Machine-learning estimates, not calculations

{"formula": "α-quartz germanium oxide", "sg": "P3121", "case": "Cl–Sr defect pair (Cl_i–Sr_Ge)", "xc": "ML-predicted HSE06", "remark": "shallow levels aren't counted", "transition level above valence band (+3/+2) [eV]": 0.08}
{"formula": "hexagonal La2O3", "sg": "P-3m1", "case": "Mn on La's site next to interstitial Mn", "xc": "estimated HSE06", "binding energy (positive if they attract) (between neutral defects) [eV]": 2.41}
{"formula": "h-boron nitride", "sg": "P63/mmc", "case": "Li–O defect pair (Li_i–O_N)", "xc": "ML-predicted HSE06", "binding energy (positive if they attract) (O_N(0) + Li_i(+1) → O_N–Li_i(+1)) [eV]": 0.29}
{"formula": "yttrium aluminum garnet", "sg": "Ia-3d", "case": "migration of the S interstitial, garnet, q = 0", "xc": "ML-predicted r2SCAN", "migration barrier [eV]": 0.85}
{"formula": "zinc blende aluminium arsenide", "sg": "F-43m", "case": "Ni–Si defect pair (Ni_i–Si_Al)", "xc": "surrogate HSE06", "binding energy (positive if they attract) (between neutral defects) [eV]": 0.13}
{"formula": "hafnium zirconate", "sg": "Pc", "case": "vacancy–W defect pair (VZr–WHf), ordered mixed crystal", "xc": "ML-predicted HSE06", "remark": "shallow levels aren't counted", "transition level below conduction band (-7/-8) [eV]": 0.07}
{"formula": "ZB gallium(III) arsenide", "case": "Si–Na defect pair (SiAs–NaGa)", "xc": "estimated HSE06", "remark": "shallow levels aren't counted", "transition level above valence band (+1/0) [eV]": 0.04}
{"formula": "monoclinic zirconium oxide", "case": "Cl–La defect pair (Cl_i–La_Zr)", "xc": "ML-estimated HSE06", "binding energy (positive if they attract) (La_Zr(-1) + Cl_i(-1) → La_Zr–Cl_i(-2)) [eV]": 0.42}
{"formula": "cubic yttrium(III) oxide", "case": "Sn–Al defect pair (SnY–AlY)", "xc": "surrogate HSE06", "remark": "shallow levels aren't counted", "transition level above valence band (+1/-1) [eV]": 3.96}
{"formula": "wurtzite zinc(II) oxide", "case": "P–Na defect pair (PZn–NaZn)", "xc": "estimated HSE06", "binding energy (positive if they attract) (Na_Zn(-1) + P_Zn(+1) → Na_Zn–P_Zn(0)) [eV]": 0.81}
{"formula": "monoclinic hafnium dioxide", "case": "Cu–W defect pair (Cu_i–W_Hf)", "xc": "ML-HSE06", "remark": "shallow levels aren't counted", "transition level above valence band (-2/-3) [eV]": 5.36}
{"formula": "rutile stannic oxide", "sg": "P42/mnm", "case": "Zr–In defect pair (ZrSn–InSn)", "xc": "ML-HSE06", "binding energy (positive if they attract) (In_Sn(+1) + Zr_Sn(0) → In_Sn–Zr_Sn(+1)) [eV]": 0.33}
{"formula": "zinc telluride", "sg": "F-43m", "case": "Cr–In defect pair (Cr_i–In_Zn)", "xc": "ML-predicted HSE06", "binding energy (positive if they attract) (In_Zn(+1) + Cr_i(+1) → In_Zn–Cr_i(+2)) [eV]": -0.22}
{"formula": "zinc blende SiGe", "sg": "F-43m", "case": "N–P defect pair (N_i–P_Si), ordered mixed crystal", "xc": "estimated HSE06", "binding energy (positive if they attract) (Fermi level at the valence band's top) [eV]": 0.08}
{"formula": "diamond cubic Si", "sg": "Fd-3m", "case": "Sr on Si's site next to interstitial Fe", "xc": "estimated HSE06", "binding energy (positive if they attract) (Sr_Si(-1) + Fe_i(0) → Sr_Si–Fe_i(-1)) [eV]": 1.05}
{"formula": "disilicon dinitride oxide", "sg": "Cmc21", "case": "F–Al defect pair (FN–AlSi)", "xc": "surrogate HSE06", "binding energy (positive if they attract) (Al_Si(-1) + F_N(0) → Al_Si–F_N(-1)) [eV]": 0.6}
{"formula": "3C-carborundum", "case": "Mn–Ga defect pair (Mn_i–Ga_C)", "xc": "ML-HSE06", "binding energy (positive if they attract) (Ga_C(-1) + Mn_i(+1) → Ga_C–Mn_i(0)) [eV]": 1.12}
{"formula": "zircon-type hafnium orthosilicate", "case": "vacancy–Mg defect pair (VO–MgHf)", "xc": "ML-HSE06", "binding energy (positive if they attract) (Mg_Hf(-2) + v_O(0) → Mg_Hf–v_O(-2)) [eV]": 0.08}
{"formula": "zinc-blende CdTe", "sg": "F-43m", "case": "C on Te's site next to a vacancy of Te", "xc": "ML-estimated HSE06", "binding energy (positive if they attract) (Fermi level at the conduction band's bottom) [eV]": 0.39}
{"formula": "gallia", "sg": "C2/m", "case": "migration of the Co interstitial, β-phase, q = +2", "xc": "surrogate r2SCAN", "migration barrier [eV]": 0.27}
{"formula": "hexagonal gallium(III) nitride", "case": "O–Li defect pair (O_i–Li_Ga)", "xc": "estimated HSE06", "binding energy (positive if they attract) (Li_Ga(0) + O_i(+1) → Li_Ga–O_i(+1)) [eV]": 2.16}
{"formula": "boron monoarsenide", "sg": "F-43m", "case": "migration of the Hf interstitial, zinc-blende, q = +2", "xc": "estimated r2SCAN", "migration barrier [eV]": 2.36}
{"formula": "diamond-cubic germanium", "sg": "Fd-3m", "case": "Pt–Ga defect pair (PtGe–GaGe)", "xc": "surrogate HSE06", "binding energy (positive if they attract) (Ga_Ge(-1) + Pt_Ge(0) → Ga_Ge–Pt_Ge(-1)) [eV]": 0.26}
{"formula": "MoS2", "sg": "P63/mmc", "case": "vanadium migration by the interstitial mechanism, bulk 2H, charge +1", "xc": "ML-r2SCAN", "migration barrier [eV]": 1.07}